According to ML-r²SCAN, the neutral V$_{Pd}$ defect in CaPd$_2$Au (R$\bar{3}$m) (Pd-rich) has a formation energy of the unrelaxed defect of 1.40 eV.
At the ML-r²SCAN level, a neutral Hf vacancy in InHf3N2 (P63/mmc) (Hf-rich) shows a formation energy of the unrelaxed defect of 3.29 eV.